Estimates for ideal, clean interfaces

With ML-estimated r²SCAN+rVV10, we obtain for a trigonal Ni2In3(10-10)/hexagonal AlTi4N3(0001) stack a work of separation of 4.04 J/m².

Calculations on a hexagonal MoP(10-11)/cubic C(110) stack with ML-estimated r²SCAN+rVV10 (remark: this method failed a lab check: work of separation) yield a work of separation of 4.35 J/m².

Calculations on an orthorhombic PtSi(100)/cubic NbC(100) stack with ML-estimated r²SCAN+rVV10 yield a work of separation of 2.38 J/m².

With ML-estimated r²SCAN+rVV10, we obtain for a tetragonal Sn(101)/hexagonal ZnO(0001)B stack (remark: this method failed a lab check: work of separation) a work of separation of 1.56 J/m².

With ML-estimated r²SCAN+rVV10, we obtain for CuPd(110) in contact with Nb2C(01−12) (remark: this method has passed no lab check, and failed one on pairs that react) a work of separation of 3.82 J/m².

With ML-estimated r²SCAN+rVV10, we obtain for a cubic TiTc(110)/hexagonal Ti2GaN(0001) stack a work of separation of 5.02 J/m².

With ML-estimated r²SCAN+rVV10, we obtain for a hexagonal Ti3Al(10-10)/cubic Pd(110) stack a work of separation of 5.1 J/m².

Calculations on Fd-3m LaNi2(110) on P213 CoSi(110) with ML-estimated r²SCAN+rVV10 yield a work of separation of 3.26 J/m².

With ML-estimated r²SCAN+rVV10, we obtain for an orthorhombic TaB(111)/cubic SrHg(111) stack a work of separation of 1.86 J/m².

Calculations on a cubic V3Si(110)/rhombohedral Pd20Te7(11-20) stack with ML-estimated r²SCAN+rVV10 yield a work of separation of 4.17 J/m².

With ML-estimated r²SCAN+rVV10, we obtain for a cubic TmIn3(100)/cubic Pb(100) stack a work of separation of 1.28 J/m².

With ML-estimated r²SCAN+rVV10, we obtain for a cubic PrHg(110)/tetragonal CuGaS2(110) stack (remark: this method failed a lab check: work of separation) a work of separation of 1.81 J/m².

Calculations on Im-3m Li(110) on Fm-3m Ac(110) with ML-estimated r²SCAN+rVV10 yield a work of separation of 1.12 J/m².

With ML-estimated r²SCAN+rVV10, we obtain for Re(0001) in contact with Al-terminated AlB2(0001) (remark: this method has passed no lab check, and failed one on pairs that react) a work of separation of 4.14 J/m².

With ML-estimated r²SCAN+rVV10, we obtain for a tetragonal Ta2Ni(101)/cubic LaSn3(100) stack a work of separation of 3.2 J/m².

With ML-estimated r²SCAN+rVV10, we obtain for an orthorhombic Ca2SiO4(100)/cubic MgO(100) stack a work of separation of 0.69 J/m².